Estimated by a model fitted to DFT

[ML-estimated r2SCAN+rVV10] MgGeP2(110) [I-42d] with a Na2O(111) [Fm-3m] overlayer: interface separation energy = 0.37 J/m^2
[ML-estimated r2SCAN+rVV10] Ba3W2O9(01-12) [R-3c] with a HoHg(110) [Pm-3m] overlayer (remark: this method failed a lab check: work of separation): interface separation energy = 1.45 J/m^2